MnGe in P6/mmm by ML-GGA-PBEsol => intrinsic resistivity at 300 K 26.4 micro-ohm cm
tetragonal CsAg<sub>3</sub>Au<sub>2</sub> in P4/nmm by ML-r²SCAN => intrinsic resistivity at 300 K 15.1 micro-ohm cm
orthorhombic Sc<sub>2</sub>Br in Pbca by ML-r²SCAN => intrinsic resistivity at 300 K 190 micro-ohm cm
monoclinic Hf<sub>8</sub>Ti<sub>4</sub>V<sub>3</sub>N<sub>15</sub> in C2/m by ML-r²SCAN => intrinsic resistivity at 300 K 63 micro-ohm cm